Ti5MnGe3 (P63/mcm)
functional: ML-r²SCAN
largest sphere-integrated spin magnetic moment: 2.79 μB

Mg2ZnVO6 (P4mm)
functional: ML-r2SCAN+U
largest sphere-integrated spin magnetic moment: 0.54 μB

Ni₂Ru₃U (P6/mmm)
functional: ML-r²SCAN
largest sphere-integrated spin magnetic moment: 0.78 μB

Co₃ScAs₂ (C2/m)
functional: ML-r²SCAN
largest sphere-integrated spin magnetic moment: 1.18 μB

PrNiAs2 (P21/m)
functional: ML-r²SCAN
remark: 4f moments left out
largest sphere-integrated spin magnetic moment: 0.40 μB

YVPd (P4/nmm)
functional: ML-r²SCAN
largest sphere-integrated spin magnetic moment: 1.50 μB

BaNi₃C₄O₁₂ (R3)
functional: ML-r2SCAN+U
largest sphere-integrated spin magnetic moment: 1.70 μB

Fe₃V₂MnTaO₁₃ (C2/m)
functional: ML-r2SCAN+U
largest sphere-integrated spin magnetic moment: 4.07 μB

CoCrNb (Imma)
functional: ML-r²SCAN
largest sphere-integrated spin magnetic moment: 1.42 μB

Mn₂Mg₂Ge₂C (C2/m)
functional: ML-r²SCAN
largest sphere-integrated spin magnetic moment: 2.65 μB

VTaIn (Cmcm)
functional: ML-r²SCAN
largest sphere-integrated spin magnetic moment: 1.05 μB

Cu2Rh9Al8 (R-3m)
functional: ML-r²SCAN
largest sphere-integrated spin magnetic moment: 0.24 μB

Ca5NpAs5 (C2/m)
functional: ML-r²SCAN
largest sphere-integrated spin magnetic moment: 2.80 μB

NiCuGeO₄ (Imma)
functional: ML-r2SCAN+U
largest sphere-integrated spin magnetic moment: 1.72 μB

CrCoAlB2 (Amm2)
functional: ML-r²SCAN
largest sphere-integrated spin magnetic moment: 0.88 μB

AgMn2InPo4 (I-42m)
functional: ML-r²SCAN
largest sphere-integrated spin magnetic moment: 4.35 μB

Rh₄PdMoY₃ (P3̄)
functional: ML-r²SCAN
largest sphere-integrated spin magnetic moment: 0.49 μB

SnMn₅O₈ (C2)
functional: ML-r2SCAN+U
largest sphere-integrated spin magnetic moment: 4.13 μB

V2MoRu3 (P4/mmm)
functional: ML-r²SCAN
largest sphere-integrated spin magnetic moment: 0.58 μB

Mg₂CoSc₅ (Pbam)
functional: ML-r²SCAN
largest sphere-integrated spin magnetic moment: 1.21 μB

CoNbTeO₆ (P3̄)
functional: ML-r2SCAN+U
largest sphere-integrated spin magnetic moment: 2.64 μB

Ba4Ru6S18Cl (I23)
functional: ML-r²SCAN
largest sphere-integrated spin magnetic moment: 0.40 μB

KFe₂RuSr₂O₇ (Ima2)
functional: ML-r2SCAN+U
largest sphere-integrated spin magnetic moment: 3.77 μB

Ga₂Ir₂Ti (Pmmn)
functional: ML-r²SCAN
largest sphere-integrated spin magnetic moment: 0.39 μB

Ni5SnO2 (I4/mmm)
functional: ML-r2SCAN+rVV10
largest sphere-integrated spin magnetic moment: 0.50 μB

Dy2Fe3Cu (P63/mmc)
functional: ML-r²SCAN
remark: 4f moments left out
largest sphere-integrated spin magnetic moment: 2.69 μB

BiCoIn₃ (P2₁/m)
functional: ML-r²SCAN
largest sphere-integrated spin magnetic moment: 1.08 μB

RhCoMg₃ (P2₁/m)
functional: ML-r²SCAN
largest sphere-integrated spin magnetic moment: 1.79 μB

HgCu₂Ba₆F₁₈ (Cmce)
functional: ML-r2SCAN+U
largest sphere-integrated spin magnetic moment: 0.81 μB

N₂H₈VO₈Mn₂ (P4bm)
functional: ML-r2SCAN+U+rVV10
largest sphere-integrated spin magnetic moment: 3.69 μB

VTaLaGe₂ (I4̄m2)
functional: ML-r²SCAN
largest sphere-integrated spin magnetic moment: 1.08 μB

CoSr₃SbO₇ (I4mm)
functional: ML-r2SCAN+U
largest sphere-integrated spin magnetic moment: 2.93 μB